Within ML-r2SCAN with hybrid band edges, amorphous Ti0.9Y0.1O1.95 on Ga2AsP (remark: a learned potential made the glass; this method failed a lab check) is found to have an electron injection barrier of 0.23 eV.
Within ML-RPBE, a monoclinic Ba4Cu5Ag(10-1) slab (P21/m) is found to have an OH adsorption energy (RPBE) of -1.69 eV.